Surrogate-model predictions for known or invented materials (not first-principles results):

a-Hf0.66Si0.23P0.11Ox by ML-DFT (r2SCAN) (remark: a learned potential made the glass) => static dielectric constant 12
a-Ga–Te–S (44 at.% Ga, 15 at.% Te and 41 at.% S) by ML-DFT (r2SCAN) (remark: a learned potential made the glass) => static dielectric constant 13
amorphous Sb18As28Ge8Se46 by ML-DFT (r2SCAN) (remark: a learned potential made the glass) => static dielectric constant 16
a-Ga0.42Sn0.32Hf0.26Ox by ML-DFT (r2SCAN) (remark: a learned potential made the glass) => static dielectric constant 14
a-La0.44Zn0.33W0.23Ox by ML-DFT (r2SCAN) (remark: a learned potential made the glass) => static dielectric constant 19
amorphous Si72Mg28 oxynitride with 50% N by ML-DFT (r2SCAN) (remark: a learned potential made the glass) => static dielectric constant 8
amorphous Sn54Si32Fe14 oxide by ML-DFT (r2SCAN) (remark: a learned potential made the glass) => static dielectric constant 10
a-GeHfScBiOx (Ge:Hf:Sc:Bi = 77:11:8:4) by ML-DFT (r2SCAN) (remark: a learned potential made the glass) => static dielectric constant 8